## In2AsP (No. 122), H_{i}
ML-HSE results
remark: further charges may be stable
(+1/0) defect level above the top of the valence band: 0.93 eV

## C10H9NO6Zn (P-1), (010) surface
ML-r²SCAN results
ionization potential (IP): 6.22 eV

## lanthanum-antimony amorphous alloy (73 at.% La and 27 at.% Sb)
ML-r²SCAN+rVV10 results
remark: a learned potential made the glass
formation energy per atom: -0.70 eV per atom

## a-In28.6Hf8Sn1.5O61.9
ML-r²SCAN with HSE06's shift results
remark: a learned potential made the glass; this method failed a lab check
predicted optical band gap (Tauc): 2.65 eV